Estimates from a network trained on simulations for real and hypothetical materials (not simulated directly):

ML-r2SCAN gives V4Zr5La4Se4O13 in P4/mbm a permittivity at 633 nm (ε1) of 6.6.

ML-r2SCAN predicts that BaNi2Ga2 in Fddd has a permittivity at 633 nm (ε1) of -4.4.

ML-r2SCAN gives La3ScAl4 in P4/mmm a permittivity at 633 nm (ε1) of -3.9.

ML-r2SCAN gives RhPt3Y4 in Pmm2 a permittivity at 633 nm (ε1) of 1.9.

ML-r2SCAN predicts that Zn3WHf4 in P4/mmm has a permittivity at 633 nm (ε1) of 6.5.

ML-r2SCAN predicts that Cu6Zr5Sc in Immm has a permittivity at 633 nm (ε1) of -3.0.

ML-r2SCAN predicts that Y4Ga2Si8Ni3Ru3 in P-62m has a permittivity at 633 nm (ε1) of 5.3.

ML-r2SCAN gives Ni3FeSi4 in P-62m a permittivity at 633 nm (ε1) of 6.5.